Learned estimates of DFT results for known or invented materials (not simulated directly)

When AcWO4Cl (space group C2/m) is calculated with ML-HSE06, the high-frequency dielectric constant is 3.0.